# Predictions of a model fitted to DFT for materials that may not exist (not simulated directly)

According to an ML model of a dielectric-dependent hybrid + spin-orbit coupling, SrZr0.25Ti0.75O3/Ba0.5Sr0.5ZrO3 on NdScO3(001) (remark: this method failed a lab check) has a valence band offset Ev(SrZr0.25Ti0.75O3) − Ev(Ba0.5Sr0.5ZrO3) of 0.56 eV.
At the ML-r²SCAN level, the (111) face of tetragonal WAl3 (No. 131) shows a vacuum work function of 4.38 eV.
At the ML-r²SCAN level, rhombohedral Ta4NiB2C2 (No. 148) shows an enthalpy of formation of -0.65 eV per atom.
At the ML-r2SCANh level, C2H4N2O4 (P-1) shows an electronic dielectric constant of 2.47.
At the ML-r2SCAN+rVV10 with HSE06 band edges level, the H interstitial in tetragonal Bi2SeS2 (No. 129) (remark: further charges may be stable) shows a (1+/0) thermodynamic transition level above the valence band edge of 1.08 eV.
At the ML model of a dielectric-dependent hybrid + spin-orbit coupling level, the β-(In0.125Ga0.875)2O3–β-Al0.25In0.25Ga1.5O3 heterointerface grown on β-Al0.5In0.25Ga1.25O3(010) (remark: this method failed a lab check) shows a conduction band offset Ec(β-Al0.25In0.25Ga1.5O3) − Ec(β-In0.25Ga1.75O3) of 0.22 eV.
According to ML-r2SCAN+rVV10, CaI2(0001) (P-3m1) on a GaAs(111)B (F-43m) substrate (remark: this method failed a lab check) has an ideal work of separation of 0.20 J m-2.
According to ML-r2SCAN+rVV10, Fm-3m NaCl(100) on C2221 Y3TaO7(100) (remark: this method failed a lab check) has an ideal work of separation of 0.75 J m-2.
According to ML-r²SCAN, a neutral vacant Ni site in orthorhombic Rb2NiPd2S4 (No. 69) (Ni-rich) has a formation enthalpy of 1.96 eV.
According to ML-r2SCAN with HSE06's shift, amorphous Ga71Te29 (at.%) (remark: a learned potential made the glass; this method failed a lab check) has a predicted optical band gap (Tauc) of 0.74 eV.
At the ML-r²SCAN level, tetragonal CoCuGe (No. 129) shows a bulk elastic modulus of 156 GPa.
At the ML-r2SCAN+U+rVV10 level, rhombohedral K2LiV3Ge3Cl18 (No. 148) shows an electron effective mass of 7.4 m_0.